Approximate values from a learned model for real and hypothetical materials (not simulated directly):

- orthorhombic La$_3$Ni$_2$PdScSr [Pnma]: ML-DFT-r2SCAN plasma energy ħω_p 2.02 eV